Estimated by a model fitted to DFT

{"compound": "diamond cubic Si", "space_group": "Fd-3m", "system": "interstitial Na next to interstitial Si", "method": "ML-DFT-HSE06", "pairing energy (isolated defects minus complex) for Na_i^{•} + Si_i^{••} → (Na_i-Si_i)^{•••} [eV]": -0.43}
{"compound": "o-hafnium dioxide", "space_group": "#29", "system": "nickel interstitial defect neighboring a sodium substitutional on hafnium", "method": "ML-estimated DFT-HSE06", "remark": "shallow levels aren't counted", "acceptor ionization energy (0/-1) [eV]": 1.86}
{"compound": "wurtzite gallium(III) nitride", "system": "molybdenum substitutional on gallium neighboring a molybdenum substitutional on gallium", "method": "ML-predicted DFT-HSE06", "pairing energy (isolated defects minus complex) for Mo_Ga^{•} + Mo_Ga^{•} → (Mo_Ga-Mo_Ga)^{••} [eV]": -0.06}
{"compound": "germanium-I", "system": "iron interstitial defect neighboring a tellurium substitutional", "method": "surrogate DFT-HSE06", "pairing energy (isolated defects minus complex) for neutral defects [eV]": 0.17}
{"compound": "wurtzite aluminum nitride", "system": "calcium substitutional on aluminum neighboring an arsenic substitutional on nitrogen", "method": "ML-estimated DFT-HSE06", "remark": "shallow levels aren't counted", "acceptor ionization energy (0/-1) [eV]": 2.34}
{"compound": "bixbyite In2O3", "space_group": "Ia-3", "system": "Zr on In's site next to interstitial Fe", "method": "estimated DFT-HSE06", "pairing energy (isolated defects minus complex) for neutral defects [eV]": 0.02}
{"compound": "wurtzite zinc(II) oxide", "system": "nitrogen interstitial defect neighboring an oxygen-site vacancy", "method": "estimated DFT-HSE06", "remark": "shallow levels aren't counted", "E(+1/-1) - E_VBM [eV]": 2.36}
{"compound": "zinc-blende aluminum arsenide", "space_group": "#216", "system": "diffusion of interstitial fluorine, singly positive", "method": "surrogate DFT-r2SCAN", "migration barrier [eV]": 1.37}